Machine-learning estimates for known or invented materials.

With ML-r2SCAN+rVV10, we obtain for I-43m Ca4Al6O13(100) on I-42m Cu2ZnGeSe4(001) (remark: this method failed a lab check) a separation work of 0.7 J m-2.

Calculations on F-43m YNiBi(100) on I-42d CuAlS2(110) with ML-r2SCAN+rVV10 (remark: this method failed a lab check) yield a separation work of 1.2 J m-2.

With ML-r2SCAN+rVV10, we obtain for a-S$_{0.72}$P$_{0.28}$ (remark: a learned potential made the glass) a formation energy E$_{f}$ of -0.1 eV/atom.

Calculations on a single S ↔ Se site swap in monoclinic Sc$_{5}$SeS$_{5}$ (space group C2/m, #12) (charge: 0) with ML-r2SCAN yield a ΔE for site exchange of a nearby atom pair of -0.2 eV.

Calculations on the (20$\bar{2}$1) surface plane of hexagonal Sn$_{3}$La (space group P6$_{3}$/mmc, #194) with an ML model of the study of adsorption in HSE06 (starting from r2SCAN's structures) yield an E$_{ads}$(H) from HSE06 of 0.3 eV.

Calculations on the (010) surface of WO(SiO4) (space group Cc) with ML-r2SCAN yield a valence band maximum below the vacuum level of 8.2 eV.

Calculations on trigonal Cu$_{18}$Cd$_{2}$ZnGe$_{3}$S$_{24}$ (space group P3m1, #156) with ML-r2SCAN yield a Drude plasma energy ħΩ_p of 2.2 eV.

With ML-r2SCAN, we obtain for CaGa2O4 (space group P2/c) a compression modulus of 100 GPa.